Machine-learning estimates, not calculations

formula	symmetry	system	theory	result
wurtzite AlN	P63mc	Be on Al's site next to In on Al's site	surrogate HSE06	binding energy (positive if they attract) (Fermi level at the conduction band's bottom) 0.08 eV
3C-SiC	F-43m	P on Si's site next to interstitial Fe	ML-estimated HSE06	binding energy (positive if they attract) (Fermi level at the conduction band's bottom) 0.05 eV
indium gallium zinc oxide	P2/m	pair made of tantalum replacing indium and silicon replacing zinc, an ordered alloy	surrogate HSE06	binding energy (positive if they attract) (Si_Zn(+2) + Ta_In(+2) → Si_Zn–Ta_In(+4)) -0.92 eV
rutile germanium oxide	P4_2/mnm	pair made of interstitial germanium and tellurium replacing oxygen	surrogate HSE06	binding energy (positive if they attract) (Te_O(0) + Ge_i(0) → Te_O–Ge_i(0)) 0.64 eV
m-zirconium oxide	-	pair made of molybdenum replacing zirconium and chlorine replacing oxygen	ML-HSE06	binding energy (positive if they attract) (Cl_O(-1) + Mo_Zr(-1) → Cl_O–Mo_Zr(-2)) 0.87 eV
alpha-aluminium oxide	-	pair made of tellurium replacing oxygen and iron replacing aluminum	ML-predicted HSE06	binding energy (positive if they attract) (between neutral defects) 0.9 eV
hexagonal gallium(III) nitride	-	pair made of strontium replacing gallium and lanthanum replacing gallium	surrogate HSE06	binding energy (positive if they attract) (Fermi level at the conduction band's bottom) 0.06 eV
monoclinic hafnium dioxide	P2_1/c	pair made of the vanadium interstitial and niobium replacing hafnium	ML-HSE06	binding energy (positive if they attract) (Nb_Hf(-1) + vanadium_i(0) → Nb_Hf–vanadium_i(-1)) 0.63 eV
bixbyite indium sesquioxide	Ia-3	pair made of silicon replacing oxygen and chlorine replacing oxygen	ML-predicted HSE06	binding energy (positive if they attract) (Cl_O(+1) + Si_O(0) → Cl_O–Si_O(+1)) 0.34 eV
ordered Hf0.5Zr0.5O2	Pc	pair made of iron replacing hafnium and carbon replacing zirconium, an ordered alloy	surrogate HSE06	binding energy (positive if they attract) (Fermi level at the conduction band's bottom) -0.86 eV
beta-trisilicon tetranitride	-	pair made of the manganese interstitial and selenium replacing nitrogen	ML-predicted HSE06	binding energy (positive if they attract) (Se_N(-1) + Mn_i(-1) → Se_N–Mn_i(-2)) 0.16 eV
alpha-quartz silicon dioxide	P3_221	pair made of interstitial oxygen and the iron interstitial	surrogate HSE06	binding energy (positive if they attract) (Fe_i(+2) + O_i(0) → Fe_i–O_i(+2)) 0.96 eV
ZB indium(III) phosphide	-	pair made of the chromium interstitial and beryllium replacing indium	surrogate HSE06	binding energy (positive if they attract) (between neutral defects) 1.76 eV
3C-gallium(III) phosphide	-	pair made of the cobalt interstitial and lithium replacing gallium	ML-HSE06	binding energy (positive if they attract) (between neutral defects) 2.77 eV
wurtzite beryllia	P6_3mc	pair made of rhenium replacing beryllium and lithium replacing beryllium	surrogate HSE06	binding energy (positive if they attract) (Li_Be(-1) + Re_Be(0) → Li_Be–Re_Be(-1)) 0.27 eV
diamond cubic Si	Fd-3m	interstitial Cr next to interstitial Mn	ML-estimated HSE06	binding energy (positive if they attract) (Cr_i(+1) + Mn_i(+1) → Cr_i–Mn_i(+2)) 0.35 eV
wurtzite zinc(II) oxide	-	pair made of a missing oxygen atom and carbon replacing oxygen	ML-estimated HSE06	binding energy (positive if they attract) (C_O(-1) + v_O(0) → C_O–v_O(-1)) 0.32 eV
rock-salt magnesia	-	pair made of zinc replacing magnesium and beryllium replacing magnesium	ML-estimated HSE06	binding energy (positive if they attract) (Be_Mg(-1) + Zn_Mg(-1) → Be_Mg–Zn_Mg(-2)) 0.44 eV